Rough figures, taken from calculations and perturbed at random

* HfO2 (Pca21), vanadium migration by the interstitial mechanism, polar orthorhombic, charge +5: approximate DFT (r2SCAN) migration barrier (along [0 0 1]) 1.75 eV